Surrogate-model predictions

Within ML-estimated HSE06, the C_Zr-F_i pair in monoclinic ZrO2 is found to have a pair binding energy (C_Zr(0) + F_i(0) → C_Zr–F_i(0)) of 1.1 eV.
Within ML-predicted HSE06, Pd on Si's site next to Pt on Si's site in diamond cubic Si (space group Fd-3m) is found to have a binding energy for E_F pinned at the valence band's top of 0.7 eV.
Within ML-predicted HSE06, the Cr interstitial and S substituting for N side by side in α-GaN is found to have an energy gain upon S_N(+1) + Cr_i(+3) → S_N–Cr_i(+4) of -1.78 eV.
A complex of one Cr atom in an interstitial position and the P-on-Si substitution at nearest-neighbour separation in α-quartz SiO2 was studied in estimated HSE06, where its binding energy, neutral complex from neutral partners equals 1.94 eV.
Within ML-predicted HSE06, the Zr-on-Hf substitution as a nearest neighbour of one H atom in an interstitial position in baddeleyite-type HfO2 is found to have a neutral binding energy of 0.21 eV.
The As_Al-N_O pair in theta-Al2O3 (space group C2/m) was studied in ML-predicted HSE06, where its pair binding energy for a Fermi level at the conduction band's bottom equals -0.86 eV.
Within ML-HSE06, the Se_C-H_i complex in 4H-SiC is found to have a fixed-charge binding energy (q = +3) of -0.78 eV.